Estimates for ideal, clean interfaces

{"formula": "hexagonal AlTi₄N₃(0001)/hexagonal Co(101̄0) interface", "xc": "estimated r2SCAN+rVV10", "ideal work of separation (W_sep) [J/m²]": 5.31}
{"formula": "Fm-3m Cu(111) on Pna21 MgSiN2(100)", "xc": "estimated r2SCAN+rVV10", "remark": "this method failed a lab check: work of separation", "ideal work of separation (W_sep) [J/m²]": 1.79}
{"formula": "monoclinic CuAl(001)/cubic MgAl₂O₄(100) interface", "xc": "estimated r2SCAN+rVV10", "remark": "this method failed a lab check: work of separation", "ideal work of separation (W_sep) [J/m²]": 2.06}
{"formula": "orthorhombic RuB₂(001)/hexagonal Co(101̄1) interface", "xc": "estimated r2SCAN+rVV10", "ideal work of separation (W_sep) [J/m²]": 3.48}